Estimated by a model fitted to DFT

1. hexagonal VB₂(101̄1)/hexagonal CaAgP(101̄0) interface: surrogate r2SCAN+rVV10 (remark: this method failed a lab check: work of separation) work of separation 2.1 J/m²
2. Pm-3m NdCd(100) on Fm-3m LaMg3(100): surrogate r2SCAN+rVV10 work of separation 2.33 J/m²
3. rhombohedral Bi(011̄2)/hexagonal Hf(101̄0) interface: surrogate r2SCAN+rVV10 work of separation 2.54 J/m²
4. cubic ZrB₁₂(110)/marcasite-type NiSb₂(010) interface: surrogate r2SCAN+rVV10 work of separation 2.11 J/m²
5. B2 PrHg(100)/ε-GaSe(0001) interface: surrogate r2SCAN+rVV10 (remark: this method failed a lab check: work of separation) work of separation 1.52 J/m²
6. I4/mcm Ta2B(211) on Fm-3m LiI(100): surrogate r2SCAN+rVV10 (remark: this method failed a lab check: work of separation) work of separation 0.84 J/m²
7. interface between CoAl(110) and ThO₂(110): surrogate r2SCAN+rVV10 (remark: this method failed a lab check: a work of adhesion's change between two substrates) work of separation 1.05 J/m²
8. tetragonal Hf₂Ge(101)/tetragonal AgGaS₂(110) interface: surrogate r2SCAN+rVV10 (remark: this method failed a lab check: work of separation) work of separation 1.95 J/m²